A fitted model's guesses

Os (0001) deposited on K-terminated KMgF3 (001) was studied in ML-r²SCAN+rVV10 with HSE06 band edges, where its electron injection barrier equals 6.05 eV. Within ML-r²SCAN+rVV10 with HSE06 band edges, a tetragonal PrOI (001)/cubic YN (100) stack (remark: 4f levels left out) is found to have a valence-band offset (PrOI minus YN) of -3.02 eV. Within ML-r²SCAN+rVV10, amorphous Ga40Se46S14 (remark: a learned potential made the glass) is found to have a tensile modulus of 39.0 GPa. Within ML-r²SCAN+rVV10 with HSE06 band edges, the point defect Sb_Al in ordered AlSb0.75As0.25 (space group No. 121) (Δμ at the growth limit of lowest defect ΔHf) (remark: further charges may be stable) is found to have a defect formation energy at mid-gap of 1.62 eV.